ML estimates for known or invented materials:

We ran ML-optB86b-vdW on CaGa2SiN4 (I-42m) and found that its estimated band gap is 2.3 eV.